Approximate values from a learned model for known or invented materials (not first-principles results):

* zinc sulfide (001) contacted by Zr5Ge3: ML-r2SCAN with HSE06 band edges (remark: this method failed a lab check) electron barrier 0.99 eV
* YIr2 on O-terminated diamond(001): ML-r2SCAN with HSE06 band edges (remark: this method failed a lab check) electron barrier 3.99 eV
* aluminum nitride (10-10) contacted by LaRh2: ML-r2SCAN with HSE06 band edges (remark: this method failed a lab check) electron barrier 3.11 eV
* zinc sulfide (001) contacted by Rh3Se8: ML-r2SCAN with HSE06 band edges (remark: this method failed a lab check) electron barrier 2.01 eV
* cadmium sulfide (10-10) contacted by Zr2Ga: ML-r2SCAN with HSE06 band edges (remark: this method failed a lab check) electron barrier 0.00 eV
* AlGaAs2(001) contacted by ScAu: ML-r2SCAN with HSE06 band edges (remark: this method failed a lab check) electron barrier 0.63 eV
* c-BN(110) contacted by platinum monogermanide: ML-r2SCAN with HSE06 band edges (remark: this method failed a lab check) electron barrier 2.67 eV
* germanium(100) contacted by ZrGa: ML-r2SCAN with HSE06 band edges (remark: this method failed a lab check) electron barrier 0.47 eV